Estimated by a model fitted to DFT

According to estimated HSE06, the (La_Ga–Be_i) defect complex in alpha-GaN has an Eb (neutral pair from neutral constituents, positive if bound) of 0.44 eV.